Estimated by a model fitted to DFT

4H-SiC, As on the Si sublattice with substitutional Zn on the Si site as its nearest neighbour
functional: ML-HSE06
binding energy (Fermi level at the valence band's top): 0.08 eV

ferroelectric orthorhombic HfO2, W substituting for Hf with Si at a site normally held by Hf as its nearest neighbour
functional: estimated HSE06
remark: shallow levels aren't counted
transition level below conduction band (-6/-8): 0.14 eV